{"compound": "BaSrZnAs2", "space_group": "Cmc2_1, no. 36", "method": "ML-r2SCAN+rVV10", "ΔE(VB1–VB2) [eV]": 0.052}
{"compound": "ZrTa(PO4)3", "space_group": "P-1", "method": "ML-r2SCAN", "ΔE(VB1–VB2) [eV]": 0.005}